Surrogate-model predictions

estimated HSE06 predicts that Ag_Hf–Lu_Hf in monoclinic HfO2 has an association energy (energy cost of separating the pair) for Fermi level in the middle of the gap of -0.49 eV.